Surrogate-model predictions

{"formula": "antiferrodistortive strontium titanium oxide", "case": "nearest-neighbor Li(Sr)–Cl(i) pair", "xc": "ML-estimated HSE06", "remark": "shallow levels aren't counted", "transition level above valence band (+1/0) [eV]": 0.52}
{"formula": "rhombohedral LaAlO3", "sg": "R-3c", "case": "Lu on Al's site next to a vacancy of Al", "xc": "estimated HSE06", "remark": "shallow levels aren't counted", "transition level above valence band (+1/0) [eV]": 0.75}
{"formula": "monoclinic gallia", "case": "nearest-neighbor Hf(Ga)–C(i) pair", "xc": "estimated HSE06", "remark": "shallow levels aren't counted", "transition level above valence band (+2/+1) [eV]": 2.74}
{"formula": "monoclinic HfO2", "sg": "P21/c", "case": "B on Hf's site next to Ni on Hf's site", "xc": "estimated HSE06", "remark": "shallow levels aren't counted", "transition level below conduction band (+1/0) [eV]": 4.96}
{"formula": "bixbyite scandium(III) oxide", "case": "nearest-neighbor F(O)–I(O) pair", "xc": "ML-estimated HSE06", "binding energy (positive if they attract) (F_O(+1) + I_O(-1) → F_O–I_O(0)) [eV]": 0.98}
{"formula": "germanium", "case": "nearest-neighbor C(i)–Cl(i) pair", "xc": "ML-predicted HSE06", "binding energy (positive if they attract) (Fermi level at the valence band's top) [eV]": 1.16}
{"formula": "ZrSiO4", "sg": "I41/amd", "case": "Ti on Si's site next to interstitial Ni", "xc": "surrogate HSE06", "remark": "shallow levels aren't counted", "transition level above valence band (0/-1) [eV]": 4.97}
{"formula": "wurtzite beryllia", "sg": "P63mc", "case": "diffusion of oxygen-site chlorine via oxygen vacancies, singly positive", "xc": "ML-predicted r2SCAN", "migration barrier [eV]": 5.03}
{"formula": "carbon", "sg": "Fd-3m", "case": "nearest-neighbor Al(C)–O(i) pair", "xc": "surrogate HSE06", "binding energy (positive if they attract) (between neutral defects) [eV]": 2.07}
{"formula": "bixbyite indium sesquioxide", "sg": "Ia-3", "case": "nearest-neighbor Sn(In)–Mn(i) pair", "xc": "ML-predicted HSE06", "binding energy (positive if they attract) (Sn_In(+1) + Mn_i(+1) → Sn_In–Mn_i(+2)) [eV]": -0.31}
{"formula": "disilicon dinitride oxide", "sg": "Cmc21", "case": "nearest-neighbor Hf(Si)–Ni(i) pair", "xc": "estimated HSE06", "binding energy (positive if they attract) (Hf_Si(-1) + Ni_i(0) → Hf_Si–Ni_i(-1)) [eV]": 0.76}
{"formula": "ZnO", "sg": "P63mc", "case": "La migration by the vacancy mechanism, wurtzite, on Zn's site, paired with a vacancy of Zn, charge -1", "xc": "estimated r2SCAN", "migration barrier [eV]": 1.61}